ML estimates for possibly hypothetical materials:

ML-HSE06 + SOC run on GaN–Mg0.1875Cd0.125Zn0.6875O heterointerface grown on AlN(0001) (remark: this method failed a lab check) finished: conduction band offset E_c(second layer) − E_c(first layer) = -0.52 eV
ML-HSE06 + SOC run on GaAs1−xPx (x = 0.1875)–In0.25Al0.75As0.875P0.125 heterointerface grown on InAs(001) (remark: this method failed a lab check) finished: conduction band offset E_c(second layer) − E_c(first layer) = 0.62 eV
ML-HSE06 + SOC run on Ge–InxGa1−xP (x = 0.9375) heterointerface grown on Si0.5Ge0.5(001) (remark: this method failed a lab check) finished: conduction band offset E_c(second layer) − E_c(first layer) = -0.16 eV
ML-HSE06 + SOC run on InSb–ZnS1−xSex (x = 0.5) heterointerface grown on Zn0.75Cd0.25Se(001) (remark: this method failed a lab check) finished: conduction band offset E_c(second layer) − E_c(first layer) = 0.39 eV
ML-HSE06 + SOC run on ZnTe–Cd0.5625Mg0.4375S0.75Se0.25 heterointerface grown on GaSb(001) (remark: this method failed a lab check) finished: conduction band offset E_c(second layer) − E_c(first layer) = -0.87 eV
ML-HSE06 + SOC run on AlxGa1−xSb (x = 0.3125)–InP heterointerface grown on InAs(001) (remark: this method failed a lab check) finished: conduction band offset E_c(second layer) − E_c(first layer) = -0.74 eV
ML-HSE06 + SOC run on AlxGa1−xAs (x = 0.25)–In0.8125Ga0.1875As0.5P0.5 heterointerface grown on InP(001) (remark: this method failed a lab check) finished: conduction band offset E_c(second layer) − E_c(first layer) = -0.32 eV
ML-HSE06 + SOC run on GaP1−xSbx (x = 0.625)–Zn0.4375Cd0.3125Mg0.25Se0.5625Te0.4375 heterointerface grown on GaAs(001) (remark: this method failed a lab check) finished: conduction band offset E_c(second layer) − E_c(first layer) = -0.13 eV